Estimated by a model fitted to DFT

Within ML-predicted r²SCAN+rVV10, PbI₂(0001) [4H polytype] on a NiCl₂(0001) substrate is found to have an interfacial work of separation of 0.18 J/m2.
Fm-3m TaN(100) on I-42d CdSiAs2(101) was studied in ML-predicted r²SCAN+rVV10 (remark: this method failed a lab check: work of separation), where its interfacial work of separation equals 0.62 J/m2.
Within ML-predicted r²SCAN+rVV10, TiRu(100) on a SiC₂N₄(100) substrate (remark: this method failed a lab check: work of separation) is found to have an interfacial work of separation of 2.54 J/m2.
TaN(101̄0) (P6̄m2) on a Gd₃GaO₆(110) substrate was studied in ML-predicted r²SCAN+rVV10 (remark: this method failed a lab check: work of separation), where its interfacial work of separation equals 1.1 J/m2.